# Values estimated by a neural network for known or invented materials (not first-principles results)

| compound | space group | case | method | remark | result |
|---|---|---|---|---|---|
| orthorhombic V-Ni-Cu compound VNiCu | Cmcm, orthorhombic | - | ML-r2SCAN meta-GGA | - | intrinsic resistivity at 300 K 22 micro-ohm cm |
| amorphous Ni55Y45 | - | - | ML-r2SCAN meta-GGA | a learned potential made the glass | mass density (ρ) 6.3 g cm⁻³ |
| cubic calcium telluride (CaTe) | Fm-3m, cubic | - | ML-HSE06 hybrid DFT | - | clamped-ion dielectric permittivity ε(∞) 5.8 |
| NiGa on Ge(110) | - | - | ML-r²SCAN with HSE06 band edges | this method failed a lab check | Schottky barrier to the conduction band 0.5 eV |
| orthorhombic calcium silver arsenide CaAgAs | Pnma, orthorhombic | vacant As site | ML-HSE06 hybrid DFT | further charges may be stable | E(+/0) - E_VBM 0.3 eV |
| Dy6Pd2O | P-3m1 | - | ML-r2SCAN meta-GGA | - | ΔE_f -1.1 eV atom⁻¹ |
| tetragonal Ga4NaRh8Sc2Ti | P4/mbm, tetragonal | - | ML-r2SCAN meta-GGA | - | predicted bandgap 0.0 eV |
| La5Pu2O12 | C2/m | (11-2) surface | ML-r²SCAN+rVV10 | - | VBM depth below vacuum 4.4 eV |
| Rb2CuCl4 | P4/mmm | - | ML-r²SCAN+rVV10 | - | effective mass of a hole (m*_h) 5 m_0 |
| CoAl(110)/TaRu(110) junction, lattice match 2 | - | - | ML-r²SCAN+rVV10 | this method failed a lab check | W_sep 4.8 J m⁻² |
| tetragonal V-Mg compound VMg4 | I4/m, tetragonal | - | ML-r²SCAN, quasi-harmonic to first order | - | mean linear thermal expansion coefficient at 300 K from r2SCAN 18 ppm/°C |
| PtGe2(010)/InP(111)B junction | - | - | ML-r²SCAN+rVV10 | this method failed a lab check | W_sep 1.7 J m⁻² |
| ThS3 bilayer | - | - | ML-r²SCAN+rVV10 | this method failed a lab check | work of separation W_sep 0.28 J m⁻² |
| amorphous Sn74Ge26 oxide | - | - | ML-r²SCAN+rVV10 | a learned potential made the glass | formation energy relative to the pure elements -1.7 eV atom⁻¹ |
| triclinic lithium nickel gallium oxide LiNi4GaO8 | P-1, triclinic | - | ML-r²SCAN+U | - | effective mass of a hole (m*_h) 2.2 m_0 |
| tetragonal CsSb4Sc5Te5Y3 | P4/mmm, tetragonal | - | ML-r2SCAN meta-GGA | - | ΔE_f -1.4 eV atom⁻¹ |
| Pd-doped Ta at 850 K | - | - | ML-r2SCAN meta-GGA | - | ΔG_seg (bulk → GB) -0.5 eV |
| amorphous Fe0.57Co0.3P0.13 | - | - | ML-r2SCAN meta-GGA | a learned potential made the glass; the modulus is about 15% above a fully relaxed glass's | elastic modulus 152 GPa |
| BaRaTi2S6 | I4mm | carriers: electrons | ML-HSE06 with spin-orbit coupling where it matters, over all directions | - | CBM effective mass 0.5 m_0 |
| amorphous YSiNbOxNy (Y:Si:Nb = 58:25:17, O:N = 50:50) | - | - | ML-r²SCAN with HSE06's shift | a learned potential made the glass; this method failed a lab check | predicted Tauc-plot optical bandgap 3.4 eV |
| C12H22N6O10 | P-1 | - | ML-HSE06 hybrid DFT | - | predicted bandgap 5.0 eV |
| orthorhombic strontium scandium telluride SrSc2Te4 | Pnma, orthorhombic | (100) surface | ML-r²SCAN+rVV10 | - | VBM depth below vacuum 4.6 eV |
| amorphous Si31B30N26Al13 oxide | - | - | ML-r2SCAN meta-GGA | a learned potential made the glass | low-frequency dielectric constant 4.7 |
| C15H11I2MnN3 | C2/c | - | ML-HSE06 hybrid DFT | - | clamped-ion dielectric permittivity ε(∞) 3.3 |